Machine-learning estimates, not calculations

When Ba₃SnO(110) on a trigonal GeO₂(10-10) substrate is calculated with ML-estimated r2SCAN+rVV10 (remark: this method failed a lab check: work of separation), the interfacial work of separation is 2.1 J m-2. When CuS₂(100) on a Pt(100) substrate is calculated with ML-estimated r2SCAN+rVV10, the interfacial work of separation is 2.2 J m-2. When TmMg(100) on a SrTe(100) substrate is calculated with ML-estimated r2SCAN+rVV10 (remark: this method failed a lab check: work of separation), the interfacial work of separation is 0.9 J m-2. When the interface between Nb(110) and anti-CdI2-type Nb₂C(01−11) is calculated with ML-estimated r2SCAN+rVV10 (remark: this method has passed no lab check, and failed one on pairs that react), the interfacial work of separation is 4.2 J m-2. When P3121 GaPO4(10-12) on F-43m BAs(110) is calculated with ML-estimated r2SCAN+rVV10, the interfacial work of separation is 1.4 J m-2. We ran ML-estimated r2SCAN+rVV10 on P63/mmc Ti2GaN(0001) on Pca21 HfO2(110) (remark: this method failed a lab check: work of separation) and found that its interfacial work of separation is 2.9 J m-2. When Ti₅Se₄(110) on a RbTmO₂(10-11) substrate is calculated with ML-estimated r2SCAN+rVV10 (remark: this method failed a lab check: work of separation), the interfacial work of separation is 1 J m-2. We ran ML-estimated r2SCAN+rVV10 on ScSi(001) on a GaAs(100) substrate (remark: this method failed a lab check: work of separation) and found that its interfacial work of separation is 1.5 J m-2. We ran ML-estimated r2SCAN+rVV10 on Cmcm ZrSi(010) on Pm-3m Ni3Si(110) and found that its interfacial work of separation is 4.1 J m-2. We ran ML-estimated r2SCAN+rVV10 on MnPt(110) on a SrO(100) substrate (remark: this method failed a lab check: work of separation) and found that its interfacial work of separation is 1.1 J m-2. When Pmmn CuTe(001) on P4/mmm MnIr(112) is calculated with ML-estimated r2SCAN+rVV10, the interfacial work of separation is 1.5 J m-2. We ran ML-estimated r2SCAN+rVV10 on BaPd(010) on a Sc₃InN(110) substrate and found that its interfacial work of separation is 1.2 J m-2. When TaB(010) on a LiPd(0001) substrate is calculated with ML-estimated r2SCAN+rVV10, the interfacial work of separation is 4.3 J m-2. When Cmcm BaPd(010) on I4/mcm W2B(101) is calculated with ML-estimated r2SCAN+rVV10, the interfacial work of separation is 1.9 J m-2. When Fdd2 Sr3P4(010) on Fm-3m K2Se(110) is calculated with ML-estimated r2SCAN+rVV10, the interfacial work of separation is 0.7 J m-2. When Pa(110) on a ScPdSb(110) substrate is calculated with ML-estimated r2SCAN+rVV10 (remark: this method failed a lab check: work of separation), the interfacial work of separation is 2.6 J m-2. We ran ML-estimated r2SCAN+rVV10 on tetragonal YSi₂(103) on a LuS(100) substrate and found that its interfacial work of separation is 1.4 J m-2. When ZnSnSb₂(110) on a Rb₂ZnCl₄(010) substrate is calculated with ML-estimated r2SCAN+rVV10, the interfacial work of separation is 0.3 J m-2. We ran ML-estimated r2SCAN+rVV10 on Hf(10-10) on a ZrRu(100) substrate and found that its interfacial work of separation is 5.6 J m-2. When PtCoO₂(0001) on a CaMgC₂O₆(10-11) substrate is calculated with ML-estimated r2SCAN+rVV10 (remark: this method failed a lab check: work of separation), the interfacial work of separation is 1.2 J m-2. We ran ML-estimated r2SCAN+rVV10 on SnF₃(111) on a NbBO₄(100) substrate and found that its interfacial work of separation is 0.7 J m-2. We ran ML-estimated r2SCAN+rVV10 on Pt₅Se₄(001) on a CdSiAs₂(110) substrate (remark: this method failed a lab check: work of separation) and found that its interfacial work of separation is 0.9 J m-2. We ran ML-estimated r2SCAN+rVV10 on Fe(100) on an Au₂O₃(110) substrate (remark: this method failed a lab check: work of separation) and found that its interfacial work of separation is 4.6 J m-2. When Cmm2 V2MoO8(010) on P21/c Ca3WO6(010) is calculated with ML-estimated r2SCAN+rVV10, the interfacial work of separation is 1.8 J m-2. When Ti₃Al(10-10) on an Y₂BiO₂(103) substrate is calculated with ML-estimated r2SCAN+rVV10, the interfacial work of separation is 2.4 J m-2. We ran ML-estimated r2SCAN+rVV10 on Ba₂Bi₂O₅(100) on a CaCrO₄(100) substrate and found that its interfacial work of separation is 0.6 J m-2. When ErMg(110) on a NbGe₂(10-11) substrate is calculated with ML-estimated r2SCAN+rVV10, the interfacial work of separation is 2.8 J m-2. When MgPd(110) on a Ti₂Se(100) substrate is calculated with ML-estimated r2SCAN+rVV10, the interfacial work of separation is 2.3 J m-2. We ran ML-estimated r2SCAN+rVV10 on Na(110) on AlN(10−10) (wurtzite structure) (remark: this method failed its lab check) and found that its interfacial work of separation is 1 J m-2. We ran ML-estimated r2SCAN+rVV10 on Ir₂Si(100) on a CaGeN₂(001) substrate (remark: this method failed a lab check: work of separation) and found that its interfacial work of separation is 3.1 J m-2. When CsS(010) on a Ba₅Ta₄O₁₅(0001) substrate is calculated with ML-estimated r2SCAN+rVV10, the interfacial work of separation is 0.3 J m-2. When Fm-3m Al(111) on I4/mcm Co2B(110) is calculated with ML-estimated r2SCAN+rVV10, the interfacial work of separation is 4.4 J m-2.